According to an ML model of the study of adsorption in HSE06+D4 (starting from r2SCAN's structures), the (201) surface of CeCoGa [C2/m] has a ΔE_H* (HSE06+D4) of -0.81 eV.

According to an ML model of the study of adsorption in HSE06+D4 (starting from r2SCAN's structures), the (210) surface of InAs [F-43m] has a ΔE_N* (HSE06+D4) of 1.63 eV.